CoZn2Na3H9O9 in P-1 by ML-DFT-r2SCAN → cohesive energy (E_coh) 3.74 eV/atom
K5S2F in C2/c by ML-r2SCAN+rVV10 → cohesive energy (E_coh) 3.09 eV/atom
Al5Ni2Ce in Immm by ML-DFT-r2SCAN → cohesive energy (E_coh) 4.55 eV/atom
Au8Mg2Ge in Immm by ML-DFT-r2SCAN → cohesive energy (E_coh) 3.36 eV/atom
TaHf2Sc7N10 in P-1 by ML-DFT-r2SCAN → cohesive energy (E_coh) 6.94 eV/atom
RuVTi2 in P4/mmm by ML-DFT-r2SCAN → cohesive energy (E_coh) 5.55 eV/atom
Y4OAl12 in Im-3m by ML-DFT-r2SCAN → cohesive energy (E_coh) 4.40 eV/atom
LiSn2SbPd4 in F222 by ML-DFT-r2SCAN → cohesive energy (E_coh) 3.85 eV/atom
InLiP2 in P-42_1m by ML-r2SCAN+rVV10 → cohesive energy (E_coh) 3.21 eV/atom
KCO2Br3 in P2_1/c by ML-DFT-r2SCAN → cohesive energy (E_coh) 3.61 eV/atom
Sn2FeMn4BaP in P4/nmm by ML-DFT-r2SCAN → cohesive energy (E_coh) 3.63 eV/atom
LaCsP4O12 in P2_1 by ML-DFT-r2SCAN → cohesive energy (E_coh) 5.59 eV/atom